triclinic ordered Ba0.75Sr0.25MoO4 (P1) by ML-HSE06 => estimated bandgap 5.57 eV
tetragonal titanium monosulfide (TiS) (P4/nmm) by ML-HSE06 => estimated bandgap 0.00 eV
orthorhombic Ra2MnIrO6 (Fmmm) by ML-HSE06 => estimated bandgap 1.03 eV
tetragonal Ca2Ni4AlP3 (P-4m2) by ML-HSE06 => estimated bandgap 0.00 eV
triclinic C6H3ClF5N (P-1) by ML-HSE06 => estimated bandgap 4.93 eV
hexagonal Zn7NiSb8F48 (P-6) by ML-HSE06 => estimated bandgap 3.60 eV
tetragonal K3Eu2O7 (I4/mmm) by ML-HSE06 => estimated bandgap 0.00 eV
monoclinic Au8SnS6 (Cm) by ML-G0W0 with spin-orbit coupling => estimated bandgap 1.72 eV
cubic MgSrZrSnO6 (F-43m) by ML-HSE06 => estimated bandgap 5.65 eV
triclinic SrMg8Cd7S4O12 (P1) by ML-HSEsol => estimated bandgap 2.51 eV
orthorhombic Rb2CaY2S4O17 (P2_12_12_1) by ML-HSE06 => estimated bandgap 7.49 eV
orthorhombic LiSbS3 (Pbcm) by ML-HSE06 => estimated bandgap 1.86 eV